Approximate values: calculated results with some random noise added.

This section concerns a Si dopant on a Hf site paired with the O self-interstitial in orthorhombic HfO₂ (Pca2₁, no. 29), whose (+2/+1) CTL above the VBM in approximate PBE0 is about 1.12 eV.
Result for a C dopant on an As site paired with a Cu dopant on a Ga site in zinc-blende GaAs (remark: C_As–Cu_Ga(0) may not be converged), approximate DFT-HSE06 level, (0/-1) CTL above the VBM: 0.2 eV.
For a system consisting of a Ca dopant on a Ga site paired with an In dopant on a Ga site in β-Ga₂O₃ (C2/m, no. 12), the approximate PBE0 (0/-1) CTL above the VBM is 1.3 eV.
The (+3/+2) CTL above the VBM for a Mo dopant on a Ga site in monoclinic Ga₂O₃, according to approximate DFT-HSE06, is about 1.77 eV.
For Sr on La's site next to a vacancy of O in hexagonal La2O3 (P-3m1), the (0/-1) CTL above the VBM expected from approximate DFT-r2SCAN is about 3.67 eV.
At the approximate DFT-r2SCAN level, the (+2/+1) CTL above the VBM for a Hf dopant on an Al site paired with a Hf dopant on an Al site in 2H-AlN is about 3.02 eV.
We consider a F dopant on an O site paired with a missing Ge atom in rutile GeO₂ (remark: F_O–v_Ge(+2) can rearrange into a lower defect; the host may rearrange around F_O–v_Ge(+2); a lower state of F_O–v_Ge(+2) may be missing; F_O–v_Ge(+1) can rearrange into a lower defect; the host may rearrange around F_O–v_Ge(+1); F_O–v_Ge can rearrange into a lower defect), for which the approximate DFT-r2SCAN (+2/+1) CTL above the VBM is about -0.1 eV.
The approximate DFT-HSE06 functional places the (+4/+3) CTL above the VBM for Si on Sc's site next to Si on Sc's site in cubic Sc2O3 (Ia-3) (remark: the host may rearrange around Si_Sc–Si_Sc(+4)) at about 0.73 eV.
The value we adopt for the approximate DFT-HSE06 (-1/-2) CTL above the VBM of a Ge dopant on an Al site paired with a Sc dopant on an Al site in wurtzite AlN (remark: some electrons of Ge_Al–Sc_Al(-2) may be the host's own) is about 5.65 eV.
In this work, the (-1/-2) CTL above the VBM for a Mg dopant on an Al site paired with a Mg dopant on an Al site in wurtzite AlN at the approximate DFT-r2SCAN level is 1.0 eV.
The (+4/+3) CTL above the VBM obtained with approximate DFT-r2SCAN for W on Hf's site next to a vacancy of O in HfZrO4 (Pc, an ordered alloy) is about 2.41 eV.
At the approximate DFT-HSE06 level, the (0/-3) CTL above the VBM for C on N's site next to a vacancy of Ga in wurtzite GaN (P63mc) (remark: C_N–v_Ga(0) can rearrange into a lower defect; C_N–v_Ga can rearrange into a lower defect) is about 2.80 eV.
In the approximate DFT-r2SCAN description of a Hf dopant on a Zr site paired with a Mg dopant on a Zr site in baddeleyite (ZrO₂), the (0/-2) CTL above the VBM is about 0.63 eV.
Entry for a Sc dopant on a Hf site paired with a Si dopant on a Hf site in m-HfO₂ (remark: the host may rearrange around Sc_Hf–Si_Hf(+1)): approximate DFT-HSE06 (+2/+1) CTL above the VBM = about -0.05 eV.
